ML estimates for real and hypothetical materials (not simulated directly).

At the ML-r²SCAN + spin-orbit coupling level, AgBiS (Pnma) shows a valence-band spin splitting of 0.00 meV. At the ML-r²SCAN + spin-orbit coupling level, RbKGeS3 (C2/m) shows a valence-band spin splitting of 0.00 meV. According to ML-r²SCAN + spin-orbit coupling, GaGeAsPb₃S₇ (P6̄m2, No. 187) has a valence-band spin splitting of 3.75 meV. According to ML-r²SCAN + spin-orbit coupling, LaNbO4 (P2/c) has a valence-band spin splitting of 0.00 meV. At the ML-r²SCAN + spin-orbit coupling level, C₁₆H₂₆N₂Y₂ (P1̄, No. 2) shows a valence-band spin splitting of 0.00 meV. According to ML-r²SCAN + spin-orbit coupling, KSF5 (Pnma) has a valence-band spin splitting of 0.00 meV. At the ML-r²SCAN + spin-orbit coupling level, Na₃AlAs₂ (Ibam, No. 72) shows a valence-band spin splitting of 0.00 meV. According to ML-r²SCAN + spin-orbit coupling, Ba₁₆Zr₃Ti₁₂MoO₄₈ (Cm, No. 8) has a valence-band spin splitting of 0.02 meV. According to ML-r²SCAN + spin-orbit coupling, C₁₁H₁₅N₅O₃Fe (P2₁, No. 4) has a valence-band spin splitting of 0.08 meV. At the ML-r²SCAN + spin-orbit coupling level, C11H9ClN4I (Pc) shows a valence-band spin splitting of 2.19 meV. According to ML-r²SCAN + spin-orbit coupling, Sr₆AsP₃ (R3, No. 146) has a valence-band spin splitting of 0.10 meV. According to ML-r²SCAN + spin-orbit coupling, chromium trioxide (Pna2₁, No. 33) has a valence-band spin splitting of 0.02 meV. According to ML-r²SCAN + spin-orbit coupling, C7H15Br3O5 (P21) has a valence-band spin splitting of 6.43 meV. According to ML-r²SCAN + spin-orbit coupling, AgLaTe₂ (Pna2₁, No. 33) has a valence-band spin splitting of 4.31 meV. At the ML-r²SCAN + spin-orbit coupling level, Na₆Mg₄AlTe₇As (C2, No. 5) shows a valence-band spin splitting of 7.41 meV. According to ML-r²SCAN + spin-orbit coupling, Cs2HgO2 (I4/mmm) has a valence-band spin splitting of 0.00 meV. According to ML-r²SCAN + spin-orbit coupling, Li6ZnO4 (P42/nmc) has a valence-band spin splitting of 0.00 meV. According to ML-r²SCAN + spin-orbit coupling, Si₁₂H₄₄N₄O₁₆P₄ (P1̄, No. 2) has a valence-band spin splitting of 0.00 meV. According to ML-r²SCAN + spin-orbit coupling, LiTl₂PaSe₄ (P2/m, No. 10) has a valence-band spin splitting of 0.00 meV. According to ML-r²SCAN + spin-orbit coupling, HfSnS3 (Pnma) has a valence-band spin splitting of 0.00 meV. At the ML-r²SCAN + spin-orbit coupling level, LuInO₂Br₂ (Pmm2, No. 25) shows a valence-band spin splitting of 0.19 meV. At the ML-r²SCAN + spin-orbit coupling level, NaTiO(PO₄) (Pnna, No. 52) shows a valence-band spin splitting of 0.00 meV. According to ML-r²SCAN + spin-orbit coupling, AlSb₃Te₆ (P2₁/m, No. 11) has a valence-band spin splitting of 0.00 meV. At the ML-r²SCAN + spin-orbit coupling level, US2O9 (P-1) shows a valence-band spin splitting of 0.00 meV.